{"formula": "Ta68Sc13N12H7 glass (density 2.523 g/cm³)", "xc": "ML-r²SCAN+rVV10", "remark": "a learned potential made the glass", "energy of formation from the elements [eV atom⁻¹]": -0.09}
{"formula": "76SnO2·15.6SiO2·4.2Ga2O3·4.2ZnO glass", "xc": "ML-r²SCAN+rVV10", "remark": "a learned potential made the glass", "energy of formation from the elements [eV atom⁻¹]": -1.91}